## orthorhombic phosphorus (Cmce, #64), Cu in dilute solid solution
ML-r2SCAN+rVV10 results
impurity solution energy relative to its pure element: 0.99 eV

## hexagonal magnesium (P6/mmm, #191), Mo in dilute solid solution
ML-r2SCAN meta-GGA results
impurity solution energy relative to its pure element: 1.59 eV

## cubic iridium (Fm3̄m, #225), Ru in dilute solid solution
ML-r2SCAN meta-GGA results
impurity solution energy relative to its pure element: -0.16 eV

## Au (Fm-3m), dilute Sr solute
ML-r2SCAN meta-GGA results
impurity solution energy relative to its pure element: -1.39 eV

## hexagonal hafnium (P6₃/mmc, #194), Mo in dilute solid solution
ML-r2SCAN meta-GGA results
impurity solution energy relative to its pure element: 1.16 eV

## bcc tantalum, S in dilute solid solution
ML-r2SCAN meta-GGA results
impurity solution energy relative to its pure element: -0.08 eV

## La (P63/mmc), dilute Li solute
ML-r2SCAN meta-GGA results
impurity solution energy relative to its pure element: 0.24 eV

## fcc indium, Ga in dilute solid solution
ML-r2SCAN meta-GGA results
impurity solution energy relative to its pure element: 0.40 eV

## Mn (P4132), dilute Pd solute
ML-r2SCAN meta-GGA results
impurity solution energy relative to its pure element: -0.67 eV

## monoclinic antimony (C2/m, #12), Zn in dilute solid solution
ML-r2SCAN+rVV10 results
impurity solution energy relative to its pure element: 0.41 eV